Estimated by a model fitted to DFT

Crystal  Method  Remark  Work of separation [J m-2]
Pt(001) on TiC(110) (rock salt structure)  ML-predicted r²SCAN+rVV10  this method has passed no lab check, and failed one on pairs that react  4.94
trigonal Ti3O(0001) deposited on hexagonal Zn(0001)  ML-predicted r²SCAN+rVV10  -  3.06
Ag(001) on Ga2O3(0001) (corundum structure)  ML-predicted r²SCAN+rVV10  this method failed a lab check: a work of adhesion's change between two substrates  1.06
W(110) on Si-ended Mo5Si3(110) (W5Si3 structure)  ML-predicted r²SCAN+rVV10  this method has passed no lab check, and failed one on pairs that react  4.3